Surrogate-model predictions

β-Ga2O3, first-neighbour pair formed by Sc at a site normally held by Ga and Li on the Ga sublattice / ML-HSE06 (remark: shallow levels aren't counted) / thermodynamic charge transition level (+1/0) from the valence band: 1.03 eV